At the ML-HSE06 level, Ag2CaGeS4 [P-42m, tetragonal] shows an estimated band-gap energy of 1.90 eV.
At the ML-HSE06 level, AuBi3Ti6Tb8O30 [Pbca, orthorhombic] (remark: 4f levels left out) shows an estimated band-gap energy of 2.78 eV.
According to ML-HSE06, YLa3Ti3Te8 [R-3m, rhombohedral] has an estimated band-gap energy of 0.00 eV.
According to ML-HSE06, KBrO4·H2O [C2/c, monoclinic] has an estimated band-gap energy of 5.64 eV.